compound	space group	method	formation energy per atom [eV atom⁻¹]
HfZrIn	Pbca	ML-r²SCAN	-0.24